Machine-learning estimates, not calculations

Crystal; Space group; Case; Method; Remark; Result
cubic Sc2O3; Ia-3; Ca on Sc's site next to Ga on Sc's site; ML-estimated HSE06; shallow levels aren't counted; (-1/-3) charge transition level above the VBM 5.55 eV
theta-Al2O3; -; Vac(Al)–Cr(i) pair; estimated HSE06; shallow levels aren't counted; (+3/+2) charge transition level above the VBM 0.52 eV